Properties predicted by machine learning for known or invented materials:

Compound, Symmetry, Method, A^U
intermetallic Th2Ag2SnPd3, P3m1, ML-DFT (r2SCAN), 0.180
Mg5Zr10Ga9B6, Cc, ML-DFT (r2SCAN), 0.182
copper antimony ditelluride (CuSbTe2), Pnma, ML-r2SCAN+rVV10, 0.60
Zr3IrCu2ZnIn2, Amm2, ML-DFT (r2SCAN), 0.83
TiPdPtIn, F-43m, ML-DFT (r2SCAN), 11.1
Ba2YInS5 (barium yttrium indium sulfide), Cmc21, ML-DFT (r2SCAN), 0.53
SrCrCoPdP3, Pc, ML-DFT (r2SCAN), 0.76
intermetallic CePtAu2, Cmcm, ML-DFT (r2SCAN), 1.04
intermetallic Nb6IrNi, Pm-3, ML-DFT (r2SCAN), 0.55
La5Sb4 (lanthanum antimonide), I4/m, ML-DFT (r2SCAN), 0.75
Mg2Cu2Si (magnesium copper silicide), Fdd2, ML-DFT (r2SCAN), 0.90
lithium bicarbonate (LiHCO3), P21, ML-DFT (r2SCAN), 3.0
natisite-type Li2TiGeO5, -, ML-DFT (r2SCAN), 0.88
CaZnCoF6, P-31c, ML-r2SCAN+U, 1.03
LaRh2Ge2 (lanthanum rhodium germanide), I4/mmm, ML-DFT (r2SCAN), 0.33
CaPt2CuAs (calcium platinum copper arsenide), P4/nmm, ML-DFT (r2SCAN), 0.75
Ba2AuAs2, C2/m, ML-r2SCAN+rVV10, 0.33
BaFeSb (barium iron antimonide), P42/mnm, ML-DFT (r2SCAN), 0.72
intermetallic Mn3Fe4Ru5, Pm-3m, ML-DFT (r2SCAN), 0.77
C16H6CoO10, P21/c, ML-r2SCAN+rVV10, 5.2
intermetallic TiRhScZn, I-4m2, ML-DFT (r2SCAN), 1.21
WMo2Si, Ama2, ML-DFT (r2SCAN), 0.120
TbPd2Ge2, I4/mmm, ML-DFT (r2SCAN), 0.34
NiMg5O12 (nickel magnesium oxide), C2/m, ML-r2SCAN+U+rVV10, 1.11
C6H10O5, C2, ML-r2SCAN+rVV10, 2.58
Al2GaPd3Pt3Rh3, F-43m, ML-DFT (r2SCAN), 1.25
RbTl(SO4)2, R32, ML-r2SCAN+U, 1.20
ScCa2Ge3 (scandium calcium germanide), Pnnm, ML-DFT (r2SCAN), 0.249
Fe6Sb3Mo9SO27, P3m1, ML-DFT (r2SCAN), 1.61
Ba12Zn3N5 (barium zinc nitride), P3m1, ML-r2SCAN+rVV10, 2.20
Er3Fe6SiC6, P-3m1, ML-DFT (r2SCAN), 0.47
YAl2O4, I41/a, ML-DFT (r2SCAN), 0.42